## Sn0.74Hf0.17B0.09OxNy glass (N/(N+O) = 0.45)
ML-r2SCAN+rVV10 results
remark: a learned potential made the glass
energy of formation from the elements: -1.36 eV/atom

## amorphous Al69La24As7 oxide
ML-r2SCAN meta-GGA results
remark: a learned potential made the glass
form. energy: -3.22 eV/atom